Rough figures, taken from calculations and perturbed at random

approximate HSE06 predicts that a pair made of Mg incorporated on the Al sublattice and Li incorporated on the Al sublattice in aluminum nitride has a binding energy (positive if they attract) (Li_Al(0) + Mg_Al(0) → Li_Al–Mg_Al(0)) of 0.51 eV. approximate HSE06 gives a pair made of a Na interstitial defect and N incorporated on the O sublattice in alpha-quartz silica [P3221] (remark: the host may rearrange around N_O–Na_i(-2); some electrons of N_O–Na_i(-2) may be the host's own; the host may rearrange around Na_i(-1)) a binding energy (positive if they attract) (Fermi level at the conduction band's bottom) of 0.12 eV.